formula	method	remark	Vth change [V]
amorphous SiO₂/HfO₂ with a mixed-oxide dipole layer (75% Pr, 25% P)	ML-r²SCAN	a learned potential made the glass; this method failed a lab check; the HfO2 is largely crystalline	-0.520
amorphous SiO2/HfO2 with an oxide layer of 50% La and 50% Na	ML-r²SCAN	a learned potential made the glass; this method failed a lab check; the HfO2 is largely crystalline	-1.200
amorphous SiO2/HfO2 with an oxide layer of 75% Lu and 25% Sr	ML-r²SCAN	a learned potential made the glass; this method failed a lab check; the HfO2 is largely crystalline	-0.497
amorphous SiO₂/HfO₂ with a mixed-oxide dipole layer (50% Nd, 50% Y)	ML-r²SCAN	a learned potential made the glass; this method failed a lab check; the HfO2 is largely crystalline	-0.505
amorphous SiO₂/HfO₂ with a mixed-oxide dipole layer (75% C, 25% Ba)	ML-r²SCAN	a learned potential made the glass; this method failed a lab check; the HfO2 is largely crystalline	-0.971
amorphous SiO₂/HfO₂ with a mixed-oxide dipole layer (50% Pb, 50% Sn)	ML-r²SCAN	a learned potential made the glass; this method failed a lab check; the HfO2 is largely crystalline	-0.517
amorphous SiO2/HfO2 with an oxide layer of 75% Zr and 25% Ge	ML-r²SCAN	a learned potential made the glass; this method failed a lab check; the HfO2 is largely crystalline	-0.095
amorphous SiO₂/HfO₂ with a mixed-oxide dipole layer (75% In, 25% V)	ML-r²SCAN	a learned potential made the glass; this method failed a lab check; the HfO2 is largely crystalline	-0.130
a-SiO₂/a-HfO₂ (B oxide layer)	ML-r²SCAN	a learned potential made the glass; this method failed a lab check; the HfO2 is largely crystalline	-0.140
amorphous SiO₂/HfO₂ with a mixed-oxide dipole layer (50% Cs, 50% Ti)	ML-r²SCAN	a learned potential made the glass; this method failed a lab check; the HfO2 is largely crystalline	-1.132
amorphous SiO₂/HfO₂ with a mixed-oxide dipole layer (50% Dy, 50% Sn)	ML-r²SCAN	a learned potential made the glass; this method failed a lab check; the HfO2 is largely crystalline	-0.201
amorphous SiO₂/HfO₂ with a mixed-oxide dipole layer (75% Gd, 25% Mg)	ML-r²SCAN	a learned potential made the glass; this method failed a lab check; the HfO2 is largely crystalline	-0.439
a-SiO₂/a-HfO₂ (Pb oxide layer)	ML-r²SCAN	a learned potential made the glass; this method failed a lab check; the HfO2 is largely crystalline	-0.914
amorphous SiO₂/HfO₂ with a mixed-oxide dipole layer (75% Lu, 25% Ti)	ML-r²SCAN	a learned potential made the glass; this method failed a lab check; the HfO2 is largely crystalline	-0.150
amorphous SiO2/HfO2 with an oxide layer of W, at 10.9×10¹⁴ cations/cm²	ML-r²SCAN	a learned potential made the glass; this method failed a lab check; the HfO2 is largely crystalline	-0.222
amorphous SiO₂/HfO₂ with a mixed-oxide dipole layer (75% Pm, 25% Ba)	ML-r²SCAN	a learned potential made the glass; this method failed a lab check; the HfO2 is largely crystalline	-0.825
amorphous SiO₂/HfO₂ with a mixed-oxide dipole layer (75% Be, 25% Hg)	ML-r²SCAN	a learned potential made the glass; this method failed a lab check; the HfO2 is largely crystalline	-0.323
amorphous SiO₂/HfO₂ with a mixed-oxide dipole layer (50% Gd, 50% Ti)	ML-r²SCAN	a learned potential made the glass; this method failed a lab check; the HfO2 is largely crystalline	-0.221
amorphous SiO₂/HfO₂ with a mixed-oxide dipole layer (75% Ac, 25% Te)	ML-r²SCAN	a learned potential made the glass; this method failed a lab check; the HfO2 is largely crystalline	-0.653
amorphous SiO₂/HfO₂ with a mixed-oxide dipole layer (75% Sc, 25% Sr)	ML-r²SCAN	a learned potential made the glass; this method failed a lab check; the HfO2 is largely crystalline	-0.453
amorphous SiO₂/HfO₂ with a mixed-oxide dipole layer (50% Ca, 50% Sm)	ML-r²SCAN	a learned potential made the glass; this method failed a lab check; the HfO2 is largely crystalline	-0.722
amorphous SiO₂/HfO₂ with a mixed-oxide dipole layer (50% Ga, 50% Lu)	ML-r²SCAN	a learned potential made the glass; this method failed a lab check; the HfO2 is largely crystalline	-0.078
amorphous SiO₂/HfO₂ with a mixed-oxide dipole layer (50% B, 50% Sc)	ML-r²SCAN	a learned potential made the glass; this method failed a lab check; the HfO2 is largely crystalline	-0.173
amorphous SiO₂/HfO₂ with a mixed-oxide dipole layer (75% W, 25% V)	ML-r²SCAN	a learned potential made the glass; this method failed a lab check; the HfO2 is largely crystalline	-0.213